Estimates, from a fitted model

Columns: ML-estimated nanoindentation hardness [gigapascals]; ML-estimated mean atomic volume [Å³/atom]
Ho₂Ti₅Nb₃C₈ | 12.6 12.52
EuGdNaSe₃ | 1.73 27.1
RbGaCoPt2 | 4.12 20.0
Ni0.85Pd0.15Al0.57Bi1.35 | 2.75 21.4
Cu2PdO4 | 6.2 10.91
Te2Se (space group Pmn21) | 0.92 30.5
Ta₀.₉₉₄₇Rh₀.₀₀₅₃ | 1.07 18.08
Nb₅B₆ | 23.7 10.82
Ge₂Pd₃Se₁₀ | 1.47 23.8
Zr2P2PdRu | 8.1 15.49
Pd₃Sn₄ | 3.50 20.2
Ta₀.₉₅V₀.₀₅C | 27.5 10.96
Zr₃HfAlO₃ | 8.0 14.35
EuCeCuO3 | 5.9 15.22
Ag₁₂In₄S₁₃ | 0.90 21.4
Os₃InAl | 8.7 15.27
Mn₀.₀₀₆Ga₀.₀₂₄Fe₂.₀₁Mo₂.₉₈O₈ | 6.3 11.11
CsScFe₆Se₂O₁₅ | 6.3 13.44
Ta₀.₁₄Cr₀.₈₆C | 22.4 8.91
La₆Al₃S₁₄ | 3.34 23.1
AsSe4Tl3 | 0.54 29.2
AgCuHgSiS₄ | 2.18 20.6
Sm₂Ga | 2.71 27.2
SrNi₅ | 3.68 14.46